Approximate values: calculated results with some random noise added.

Note on InAs0.875Sb0.125/In0.1875Ga0.8125As0.25Sb0.75 on GaSb(001): VBO (InAs<sub>0.875</sub>Sb<sub>0.125</sub> − In<sub>0.1875</sub>Ga<sub>0.8125</sub>As<sub>0.25</sub>Sb<sub>0.75</sub>) with approximate HSE06+SOC is -0.29 eV.
At the approximate HSE06+SOC level, the VBO (In<sub>0.4375</sub>Ga<sub>0.5625</sub>As<sub>0.375</sub>Sb<sub>0.625</sub> − In<sub>0.8125</sub>Al<sub>0.1875</sub>As) for the interface of In<sub>0.4375</sub>Ga<sub>0.5625</sub>As<sub>0.375</sub>Sb<sub>0.625</sub> with InAlAs (In content 81.25%) grown on GaSb(001) is 0.3 eV.
For In0.625Ga0.375Sb/InSb on InAs0.1875Sb0.8125(001) (remark: a layer has next to no gap), the approximate HSE06+SOC VBO (In<sub>0.625</sub>Ga<sub>0.375</sub>Sb − InSb) is about -0.25 eV.
Entry for InSb/In0.875Ga0.125Sb on InAs0.0625Sb0.9375(001) (remark: a layer has next to no gap): approximate HSE06+SOC VBO (InSb − In<sub>0.875</sub>Ga<sub>0.125</sub>Sb) = -0.11 eV.
